# Learned estimates of DFT results for materials that may not exist

| Formula | Symmetry | Functional | Result |
|---|---|---|---|
| KTlGa₂Br₈ | R3̄, no. 148 | ML-r2SCAN+rVV10 | estimated direct band gap 4.2 eV |
| Mg₆Au₁₆As₇ | Fm3̄m, no. 225 | ML-DFT-r2SCAN | lowest plasmon energy ħω_pl 13 eV |
| Eu2Zr2BeIn4Bi9 | P4/mmm | ML-DFT-r2SCAN | unscreened Drude plasma frequency ħω_p 3.3 eV |
| Zr₄W₃Os₉ | Pm3̄m, no. 221 | ML-DFT-r2SCAN | imaginary dielectric function ε_2 (interband only) at 2 eV 30 |